Machine-learning estimates, not calculations

Hf(0001) bonded to olivine-type BeAl2O4(100) | ML-predicted r2SCAN+rVV10 (remark: this method failed a lab check: a work of adhesion's change between two substrates) | ideal work of separation (W_sep): 2.17 J/m²